Surrogate-model predictions

Within ML-r²SCAN+rVV10, the Tl(0001)/ruthenium diboride-type OsB2(210) interface (remark: this method has passed no lab check, and failed one on pairs that react) is found to have a work of separation of 1.56 J/m². Within ML-r²SCAN+rVV10, Pnma ZrPtGe(100) on P21/m ZrTe3(10-1) is found to have a work of separation of 3.03 J/m².